Estimated by a model fitted to DFT

Formula  Symmetry  System  Functional  Remark  Result
h-BN  P6₃/mmc  pair made of yttrium replacing boron and a nitrogen-on-boron antisite defect  ML-estimated HSE06 hybrid DFT  shallow levels aren't counted  (1−/2−) defect level above the top of the valence band 5.34 eV
hexagonal La₂O₃  -  pair made of tin replacing lanthanum and copper replacing lanthanum  ML-predicted HSE06 hybrid DFT  shallow levels aren't counted  (1−/3−) defect level above the top of the valence band 3.79 eV
CaF2  Fm-3m  Te on F's site next to interstitial C  estimated HSE06 hybrid DFT  shallow levels aren't counted  (6+/5+) defect level above the top of the valence band 1.31 eV
fluorite CeO₂  -  pair made of interstitial cerium and scandium replacing cerium  ML-predicted HSE06 hybrid DFT  shallow levels aren't counted  (3+/2+) defect level above the top of the valence band 0.41 eV
beta-N₄Si₃  -  pair made of cadmium replacing silicon and aluminum replacing silicon  ML-predicted HSE06 hybrid DFT  shallow levels aren't counted  (1−/2−) defect level above the top of the valence band 1.43 eV
4H-SiC  P63mc  Cl on C's site next to Sn on Si's site  surrogate HSE06 hybrid DFT  shallow levels aren't counted  (2+/1+) defect level above the top of the valence band 1.98 eV
alpha-Al₂O₃  -  pair made of indium replacing aluminum and indium replacing aluminum  estimated HSE06 hybrid DFT  shallow levels aren't counted  (1+/0) defect level above the top of the valence band 0.31 eV
rhombohedral LaAlO3  R-3c  Fe on Al's site next to W on La's site  surrogate HSE06 hybrid DFT  shallow levels aren't counted  (1−/2−) defect level above the top of the valence band 4.8 eV
bixbyite In₂O₃  Ia3̄  pair made of cobalt at an interstitial site and an indium vacancy  ML-predicted HSE06 hybrid DFT  shallow levels aren't counted  (1+/0) defect level above the top of the valence band 1.56 eV
α-quartz GeO2  P3121  B on Ge's site next to Ni on Ge's site  ML-estimated HSE06 hybrid DFT  shallow levels aren't counted  (2−/3−) defect level above the top of the valence band 4.15 eV
HfO₄Si  I4₁/amd  pair made of iron at an interstitial site and antimony replacing silicon  surrogate HSE06 hybrid DFT  shallow levels aren't counted  (3+/2+) defect level above the top of the valence band 2.12 eV
α-quartz O₂Si  -  pair made of calcium replacing silicon and aluminum replacing silicon  ML-HSE06 hybrid DFT  shallow levels aren't counted  (1+/0) defect level above the top of the valence band 1.11 eV
wurtzite AlN  P63mc  Fe on Al's site next to interstitial Li  surrogate HSE06 hybrid DFT  shallow levels aren't counted  (1+/0) defect level above the top of the valence band 2.45 eV
zinc-blende Si₀.₅Ge₀.₅  -  pair made of palladium replacing silicon and fluorine replacing silicon, ordered mixed crystal  estimated HSE06 hybrid DFT  shallow levels aren't counted  (2+/1+) defect level above the top of the valence band 0.05 eV
diamond cubic Si  Fd3̄m  pair made of chromium at an interstitial site and chromium at an interstitial site  surrogate HSE06 hybrid DFT  shallow levels aren't counted  (2+/1+) defect level above the top of the valence band 0.51 eV
C  Fd3̄m  pair made of substitutional indium and substitutional aluminum  estimated HSE06 hybrid DFT  shallow levels aren't counted  (0/1−) defect level above the top of the valence band 3.82 eV
rutile SnO2  P42/mnm  Si on Sn's site next to interstitial Na  surrogate HSE06 hybrid DFT  shallow levels aren't counted  (2+/1+) defect level above the top of the valence band 0.15 eV
monoclinic HfO2  P21/c  In on Hf's site next to P on O's site  estimated HSE06 hybrid DFT  shallow levels aren't counted  (4+/2+) defect level above the top of the valence band 2.17 eV
MgO  Fm-3m  interstitial Fe next to interstitial Fe  ML-predicted HSE06 hybrid DFT  shallow levels aren't counted  (5+/4+) defect level above the top of the valence band 0.67 eV
rutile TiO2  P42/mnm  Te on O's site next to interstitial C  ML-estimated HSE06 hybrid DFT  shallow levels aren't counted  (2+/1+) defect level above the top of the valence band 2.38 eV
wurtzite GaN  P6₃mc  pair made of niobium replacing gallium and iron replacing gallium  estimated HSE06 hybrid DFT  shallow levels aren't counted  (2+/1+) defect level above the top of the valence band 1.6 eV
ordered Hf₀.₅Zr₀.₅O₂  Pc  pair made of titanium replacing zirconium and cadmium replacing hafnium, ordered mixed crystal  ML-estimated HSE06 hybrid DFT  shallow levels aren't counted  (1+/0) defect level above the top of the valence band 0.6 eV
2H-WSe2  P63/mmc  P on Se's site next to S on Se's site  ML-HSE06 hybrid DFT  shallow levels aren't counted  (0/1−) defect level above the top of the valence band 0.12 eV
zinc-blende GaP  -  pair made of sodium replacing gallium and nitrogen replacing phosphorus  ML-estimated HSE06 hybrid DFT  shallow levels aren't counted  (0/1−) defect level above the top of the valence band 0.23 eV